# ML estimates for materials that may not exist (not first-principles results)

tetragonal lutetium zirconium carbide (Lu6Zr21C26) (I4mm, no. 107) was studied in ML-DFT-r2SCAN, where its bulk modulus B equals 201 GPa.